Compound, Symmetry, Theory, Lowest of the three principal unscreened plasma energies [eV]
Zr8Ge2Mo3N3, "P-3m1, No. 164", ML-r2SCAN meta-GGA, 2.07
In3Co2Te6Ir2, "Pm, No. 6", ML-r2SCAN+rVV10, 1.15
AlGa4Mg3Ba2, "P-4m2, No. 115", ML-r2SCAN meta-GGA, 2.77
Os2TaSc, "P4/mmm, No. 123", ML-r2SCAN meta-GGA, 3.67
Mg2SrSb, "Cmcm, No. 63", ML-r2SCAN meta-GGA, 1.64
Au3LaGe9, "R32, No. 155", ML-r2SCAN meta-GGA, 1.67
SrRhSi3, I4mm, ML-r2SCAN meta-GGA, 4.03
Tl5I5Br, "C2/m, No. 12", ML-r2SCAN+rVV10, 1.36